Compound	Space group	Functional	Surface energy γ [J/m2]
Ba2Ca10Si2TePd2(111) slab	P4/mmm	ML-r²SCAN	0.58